# Estimates from a network trained on simulations (not first-principles results)

## hexagonal Ra<sub>4</sub>Nb<sub>2</sub>O<sub>9</sub> (space group P6<sub>3</sub>/m), ytterbium at the niobium position
ML-DD-RSH-CAM results
remark: further charges may be stable
(+/0) defect level below the bottom of the conduction band: 4.75 eV